Estimated by a model fitted to DFT

alpha-quartz SiO₂, silicon–fluorine defect pair (Si(O)–F(O)) / ML-predicted DFT-HSE06 / binding energy (> 0 is attractive) for F(O)⁺ + Si(O)⁻ → (F(O)–Si(O))⁰ 2.77 eV
anatase TiO₂, molybdenum–magnesium defect pair (Mo(Ti)–Mg(Ti)) / ML-predicted DFT-HSE06 / binding energy (> 0 is attractive) for Mg(Ti)²⁻ + Mo(Ti)⁺ → (Mg(Ti)–Mo(Ti))⁻ 0.27 eV
m-ZrO₂, chromium–indium defect pair (Crᵢ–In(Zr)) / estimated DFT-HSE06 / binding energy (> 0 is attractive) for In(Zr)⁻ + Crᵢ³⁺ → (In(Zr)–Crᵢ)²⁺ 1.02 eV
ordered Hf₀.₅Zr₀.₅O₂ (space group Pc), tungsten–arsenic defect pair (W(Hf)–As(Hf)), ordered alloy structure / estimated DFT-HSE06 / binding energy (> 0 is attractive) for As(Hf)⁻ + W(Hf)⁺ → (As(Hf)–W(Hf))⁰ 0.47 eV
diamond-cubic Ge (space group Fd-3m), Ru on Ge's site next to S on Ge's site / surrogate DFT-HSE06 / binding energy (> 0 is attractive) for Fermi level at the valence band maximum 0.58 eV
Si, sodium–palladium defect pair (Naᵢ–Pd(Si)) / ML-estimated DFT-HSE06 / binding energy (> 0 is attractive) for neutral defects 0.86 eV
4H-SiC, nickel–zinc defect pair (Niᵢ–Zn(C)) / surrogate DFT-HSE06 / binding energy (> 0 is attractive) for neutral defects 1.76 eV
zinc-blende InP (space group F-43m), vacancy of P next to interstitial Co / ML-predicted DFT-HSE06 / binding energy (> 0 is attractive) for Vac(P)⁺ + Coᵢ⁺ → (Vac(P)–Coᵢ)²⁺ 0.42 eV
Al1 N1, sodium–gallium defect pair (Naᵢ–Ga(Al)) / surrogate DFT-HSE06 / binding energy (> 0 is attractive) for Fermi level at the conduction band minimum 0.66 eV
monoclinic Ga₂O₃, nitrogen–arsenic defect pair (N(O)–As(O)) / ML-estimated DFT-HSE06 / binding energy (> 0 is attractive) for neutral defects 1.49 eV
alpha-SnO, nitrogen–cadmium defect pair (N(O)–Cd(Sn)) / ML-estimated DFT-HSE06 / binding energy (> 0 is attractive) for Cd(Sn)⁰ + N(O)⁻ + h⁺ → (Cd(Sn)–N(O))⁰ 0.34 eV
β-Si₃N₄ (space group P6₃/m), titanium–iron defect pair (Ti(Si)–Fe(Si)) / estimated DFT-HSE06 / binding energy (> 0 is attractive) for Fe(Si)⁺ + Ti(Si)⁰ → (Fe(Si)–Ti(Si))⁺ 0.16 eV
h-BN (space group P63/mmc), C on N's site next to Hf on B's site / surrogate DFT-HSE06 / binding energy (> 0 is attractive) for Fermi level at the conduction band minimum -0.45 eV
InGaZnO4 (space group P2/m), Ga on O's site next to a vacancy of Ga, an ordered alloy / surrogate DFT-HSE06 / binding energy (> 0 is attractive) for neutral defects 6.88 eV
Cu2 O1 (space group Pn3̄m), hydrogen–indium defect pair (Hᵢ–In(Cu)) / ML-predicted DFT-HSE06 / binding energy (> 0 is attractive) for In(Cu)⁰ + Hᵢ⁰ → (In(Cu)–Hᵢ)⁰ 0.42 eV
monoclinic HfO₂ (space group P2₁/c), sulfur–cadmium defect pair (S(O)–Cd(Hf)) / ML-estimated DFT-HSE06 / binding energy (> 0 is attractive) for neutral defects 3.74 eV
sinoite (Si₂N₂O), lithium–sodium defect pair (Liᵢ–Na(Si)) / estimated DFT-HSE06 / binding energy (> 0 is attractive) for Na(Si)⁰ + Liᵢ⁺ → (Na(Si)–Liᵢ)⁺ 1.09 eV
tetragonal rutile SnO$_2$, antimony incorporated on the tin sublattice adjacent to rhenium incorporated on the tin sublattice / ML-predicted DFT-HSE06 / binding energy (> 0 is attractive) for Re(Sn)⁺ + Sb(Sn)⁺ → (Re(Sn)–Sb(Sn))²⁺ -0.29 eV
MgO (space group Fm-3m), Na on Mg's site next to Zr on Mg's site / surrogate DFT-HSE06 / binding energy (> 0 is attractive) for Na(Mg)⁻ + Zr(Mg)⁺ → (Na(Mg)–Zr(Mg))⁰ 0.5 eV
Ga1 N1, oxygen–beryllium defect pair (Oᵢ–Beᵢ) / ML-estimated DFT-HSE06 / binding energy (> 0 is attractive) for Beᵢ²⁺ + Oᵢ²⁻ → (Beᵢ–Oᵢ)⁰ 2.81 eV
Al1 As1, tungsten–beryllium defect pair (W(Al)–Be(Al)) / ML-estimated DFT-HSE06 / binding energy (> 0 is attractive) for Fermi level in the middle of the gap 0.41 eV
alpha-Al2O3 (space group R-3c), Hf on Al's site next to Sr on Al's site / ML-estimated DFT-HSE06 / binding energy (> 0 is attractive) for neutral defects 6.43 eV
antiferrodistortive SrTiO₃, vacancy–arsenic defect pair (Vac(O)–As(O)) / ML-predicted DFT-HSE06 / binding energy (> 0 is attractive) for As(O)⁻ + Vac(O)²⁺ → (As(O)–Vac(O))⁺ 0.44 eV
Cd1 Te1, chlorine–beryllium defect pair (Clᵢ–Be(Cd)) / ML-DFT-HSE06 / binding energy (> 0 is attractive) for Be(Cd)⁰ + Clᵢ⁻ → (Be(Cd)–Clᵢ)⁻ 0.15 eV